monoclinic La<sub>3</sub>Fe<sub>2</sub>C<sub>6</sub> in P2<sub>1</sub>/m
functional: ML-r2SCAN
remark: without LO-TO splitting
maximum zone-center phonon frequency (no LO-TO splitting): 1529 cm-1